Learned estimates of DFT results for possibly hypothetical materials (not first-principles results)

Within ML-DFT-HSE06, monoclinic ordered CuTe₀.₂Se₀.₈ [C2/m, monoclinic] is found to have an estimated band gap with spin-orbit coupling of 0.01 eV. tetragonal CaFeSn₃ [I4mm, tetragonal] was studied in ML-DFT-r2SCAN, where its permittivity at 633 nm (ε2) equals 23.2. orthorhombic Sr₈GaCu₇Ag₈Ge₁₆ [Pnma, orthorhombic] was studied in ML-DFT-r2SCAN, where its colour CIELAB (L*) equals 74.7. tetragonal BaAu₆As₂ [P4/mmm, tetragonal] was studied in ML-DFT-r2SCAN, where its sunlight absorbed by an opaque piece equals 46.3 %. Within ML-DFT-r2SCAN, LaPdAl [P-6m2] is found to have an absorption of a small sphere in water (700 to 1350 nm) of 4.81 μm²/μm³. Y2Pd4Au3 [C2/m] was studied in ML-DFT-r2SCAN, where its states at the Fermi level equals 0.363 per eV per atom. Within ML-DFT-r2SCAN, orthorhombic Mg₂MnCu₇Ni₆Pt₁₂ [Immm, orthorhombic] is found to have a spin polarisation at Fermi level of -32 %. monoclinic Ba₂SbO₂SBr [P2₁/m, monoclinic] was studied in ML-r2SCAN+rVV10 shifted to the HSE06 gap, where its efficiency of an ideal solar cell 0.5 μm thick by direct absorption equals 0.3 %. cubic Na₇CuCl₈ [Fm3̄m, cubic] was studied in ML-r2SCAN+rVV10 shifted to the HSE06 gap, where its direct absorption at 589 nm equals 0.0 per μm. tetragonal Zr₅V₄Ga [P4/mmm, tetragonal] was studied in ML-DFT-r2SCAN, where its log moment slope with log volume equals 1.31. amorphous Si₀.₈₇Hf₀.₁₃O₂ was studied in ML-r2SCAN with HSE06's shift (remark: a learned potential made the glass; this method failed a lab check), where its refractive index at 633 nm equals 1.530. Ba3InHgPdPt [P-4m2] was studied in ML-DFT-r2SCAN, where its interband ε2 (0.75 eV) equals 30.3.